Formula  Symmetry  Theory  Estimated band gap with spin-orbit coupling [eV]
AlRbKI5O15  No. 39  ML-r²SCAN  3.41
C30H44S4  No. 2  ML-HSE  3.25
CsIBr2  R-3m  ML-r2SCAN+rVV10  2.08
CuSbPtO6  No. 163  ML-r2SCAN+U  0.00
C14H18F6P2O2  P-1  ML-HSE  4.97
MgPbSrCl6  No. 163  ML-r2SCAN+rVV10  3.89
Sn2Zn2SrO7  No. 139  ML-HSE  2.81
GeSbN2At  No. 11  ML-r2SCAN+rVV10  0.63